Estimates from a network trained on simulations (not simulated directly)

| compound | symmetry | functional | vibrational frequency with the highest IR intensity [cm-1] |
|---|---|---|---|
| gold indium fluoride Au3InF8 | #1 | ML-PBEsol+U | 486 |
| KBrO3 | #143 | ML-r2SCAN | 758 |